Rough figures, taken from calculations and perturbed at random.

Turning to a vertical AlOCl/MoSi₂N₄ heterostructure of monolayers (remark: this method failed a lab check: barrier for holes), the approximate r2SCAN+rVV10 with HSE06 band edges hole barrier from the bottom layer into the top layer amounts to about 3.0 eV.
The approximate r2SCAN+rVV10 with HSE06 band edges hole barrier from the bottom layer into the top layer for a vertical ZnPS₃/arsenene heterostructure of monolayers (remark: this method failed a lab check: barrier for holes) is 1.31 eV.
The table lists the approximate r2SCAN+rVV10 with HSE06 band edges hole barrier from the bottom layer into the top layer for a vertical BiClTe/In2Se3-oct heterostructure of monolayers (remark: this method failed a lab check: barrier for holes) as about -0.69 eV.
If you need the hole barrier from the bottom layer into the top layer for a vertical WTe₂/WSi₂N₄ heterostructure of monolayers (remark: this method failed a lab check: barrier for holes), approximate r2SCAN+rVV10 with HSE06 band edges gives about -0.93 eV.
Checked the approximate r2SCAN+rVV10 with HSE06 band edges hole barrier from the bottom layer into the top layer for WSeS on WSe2 (remark: this method failed a lab check: barrier for holes) and got about 0.75 eV.
Modelling a vertical In2Se3-oct/TiNBr heterostructure of monolayers (remark: this method failed a lab check: barrier for holes) with approximate r2SCAN+rVV10 with HSE06 band edges, one finds that the hole barrier from the bottom layer into the top layer is 0.13 eV.
Estimated hole barrier from the bottom layer into the top layer for a vertical WSe₂/MoSe₂ heterostructure of monolayers (remark: this method failed a lab check: barrier for holes) (approximate r2SCAN+rVV10 with HSE06 band edges): about -0.34 eV.
Result for a vertical MoSeS/HfS₂ heterostructure of monolayers (remark: this method failed a lab check: barrier for holes), approximate r2SCAN+rVV10 with HSE06 band edges level, hole barrier from the bottom layer into the top layer: about -0.79 eV.
Turning to a vertical MoₓW₁₋ₓSe₂ (x = 0.25)/MoSeTe heterostructure of monolayers (remark: this method failed a lab check: barrier for holes), the approximate r2SCAN+rVV10 with HSE06 band edges hole barrier from the bottom layer into the top layer amounts to about 0.83 eV.
Modelling a vertical SnS₂/SnSe heterostructure of monolayers (remark: unreliable, as it has next to no gap; this method failed a lab check: barrier for holes) with approximate r2SCAN+rVV10 with HSE06 band edges, one finds that the hole barrier from the bottom layer into the top layer is about 1.94 eV.
The approximate r2SCAN+rVV10 with HSE06 band edges hole barrier from the bottom layer into the top layer for MoSe2 on MoSi2N4 (remark: this method failed a lab check: barrier for holes) is -0.4 eV.
